Estimated by a model fitted to DFT

Task: estimate the ML-predicted r2SCAN+rVV10 result for F4̄3m gallium phosphide (111)A/R3̄m Ca₂AsI (0001).
Answer: work per unit area to separate the interface into two free surfaces 0.6 J m⁻²